# Estimates from a network trained on simulations for known or invented materials (not calculations)

Hf2PtAl2 (space group P4/mbm)
functional: ML-r2SCAN
modulus of elasticity: 220 GPa